Estimated by a model fitted to DFT

According to estimated HSE06, the Sn_C–Mg_Si complex in 4H-silicon carbide has a complex binding energy (Mg_Si^• + Sn_C^•• ⇌ (Mg_Si-Sn_C)^•••, > 0 is attractive) of 2.18 eV.
According to ML-estimated HSE06, the Ni_i–F_i complex in silicon has a complex binding energy (E_F at midgap, > 0 is attractive) of 0.21 eV.
At the estimated r²SCAN level, migration of the Cr interstitial in tetragonal titanium dioxide in I41/amd (anatase, q=+6) shows a migration barrier of 1.84 eV.
According to ML-HSE06, V_Zn-mediated Zr_Zn diffusion in zinc telluride (q=-2) has a migration barrier of 1.59 eV.
According to estimated HSE06, the Zr_Ce–As_Ce complex in ceria (CeO2) in Fm-3m (remark: shallow levels aren't counted) has a (−/3−) CTL above the VBM of 3.26 eV.
According to ML-estimated HSE06, B on Hf's site next to interstitial N in HfZrO4 in Pc (an ordered alloy) (remark: shallow levels aren't counted) has a (2−/3−) CTL above the VBM of 5.36 eV.
According to ML-predicted HSE06, the N_i–Sn_Ga complex in gallium nitride has a complex binding energy (E_F at the VBM, > 0 is attractive) of -1.33 eV.
At the estimated HSE06 level, the Lu_Zr–C_Zr complex in monoclinic zirconia shows a complex binding energy (C_Zr^•• + Lu_Zr^× ⇌ (C_Zr-Lu_Zr)^••, > 0 is attractive) of 1.05 eV.
According to ML-predicted HSE06, the Na_i–Cu_Hf complex in monoclinic hafnium oxide has a complex binding energy (E_F at midgap, > 0 is attractive) of 1.59 eV.
At the ML-estimated HSE06 level, the S_O–Al_Zn complex in zinc oxide shows a complex binding energy (Al_Zn^• + S_O^× ⇌ (Al_Zn-S_O)^•, > 0 is attractive) of -0.33 eV.
According to ML-estimated r²SCAN, V_F-mediated Cl_F diffusion in cubic calcium fluoride in Fm-3m (fluorite-type, q=+3) has a migration barrier of 1.97 eV.
According to ML-estimated HSE06, the In_Al–Ca_Al complex in sapphire (alumina) has a complex binding energy (E_F at midgap, > 0 is attractive) of 0.05 eV.